Rough figures, taken from calculations and perturbed at random

At the approximate HSE06 level, Cl migration by the interstitial mechanism in ZnSe in F-43m (zinc-blende, charge +1) shows a 3D migration barrier of 1.36 eV.
At the approximate HSE06 level, the (Zn_Sn–Sb_Sn) defect complex in rutile SnO2 shows an Eb ((Sb_Sn–Zn_Sn)′ formed from Sb_Sn^{•} + Zn_Sn′′, positive means attraction) of 0.47 eV.
According to approximate HSE06, the (V_N–P_Si) defect complex in β-Si3N4 (remark: P_Si–v_N can rearrange into a lower defect) has a transition level (+2/0) above Ev of 2.09 eV.
According to approximate r²SCAN, vacancy-assisted diffusion of substitutional sulfur on oxygen sites in monoclinic ZrO2 (charge state +2) has an E_mig within the (1 0 0) plane of 2.32 eV.
At the approximate HSE06 level, the (O_i–Ta_Hf) defect complex in ordered Hf0.5Zr0.5O2 in No. 7 (ordered alloy phase) shows an Eb ((Ta_Hf–O_i)′ formed from Ta_Hf^{•} + O_i′′, positive means attraction) of 0.45 eV.
At the approximate HSE06 level, the (F_i–F_i) defect complex in cubic CaF2 shows an acceptor ionization energy (0/-1) of 1.87 eV.
According to approximate r²SCAN, interstitial argon diffusion in ordered crystalline ZnGaInO4 (charge state 0) has a migration barrier along [0 1 0] of 0.24 eV.
According to approximate HSE06, interstitial hafnium diffusion in diamond-cubic Si (charge state +1, unpaired electrons: 3) (remark: If the spin changes on the way, to 1 unpaired electrons, the barrier in r2SCAN could be as low as 2.18 eV; If the spin changes on the way, to 1 unpaired electrons, the barrier in HSE06 could be as low as 2.21 eV) has a 3D migration barrier of 2.38 eV.
At the approximate HSE06 level, S on As's site next to Zn on Ga's site in CuAu-I ordered InGaAs2 in P-4m2 (an ordered alloy) shows an Eb (Fermi level at the conduction band minimum, positive means attraction) of 0.49 eV.
At the approximate HSE06 level, the (Nb_Ti–Mg_Ti) defect complex in tetragonal TiSrO3 in No. 140 (remark: sensitive to the host's soft mode; the perfect host can distort, which the reference lacks; the host may rearrange around Mg_Ti–Nb_Ti(+1); the host may rearrange around Mg_Ti(0)) shows an Eb ((Mg_Ti–Nb_Ti)^{•} formed from Mg_Ti^{×} + Nb_Ti^{•}, positive means attraction) of 0.16 eV.
At the approximate r²SCAN level, interstitial cobalt diffusion in 4H-SiC (charge state +1, unpaired electrons: 2) shows an E_mig within the (0 0 1) plane of 1.46 eV.
According to approximate HSE06, Lu on Hf's site next to Mg on Hf's site in monoclinic HfO2 in P21/c (remark: the host may rearrange around Lu_Hf–Mg_Hf(+1); the host may rearrange around Mg_Hf(+1)) has an Eb ((Lu_Hf–Mg_Hf)^{•} formed from Lu_Hf^{×} + Mg_Hf^{•}, positive means attraction) of 0.7 eV.